{"compound": "interface of AgNbO3 with BaZrxGe1−xO3 (x = 0.75), strained to LaGa0.25In0.75O3 (001)", "method": "an ML model of a dielectric-dependent hybrid+SOC", "remark": "this method failed a lab check", "VBO (AgNbO3 relative to BaZr0.75Ge0.25O3) [eV]": 0.97}